Machine-learning estimates for possibly hypothetical materials.

Q: What does ML-DD-RSH-CAM give for an oxygen vacancy defect (VO) in W$_{8}$Sn$_{5}$O$_{22}$ in P6$_{3}$/m, hexagonal (remark: further charges may be stable)?
A: The transition level above valence band (+1/0) is 1.62 eV.

Q: What does ML-r²SCAN with HSE06's shift give for amorphous Ni55Hf45 oxide (remark: a learned potential made the glass; this method failed a lab check)?
A: The predicted Tauc gap is 4.56 eV.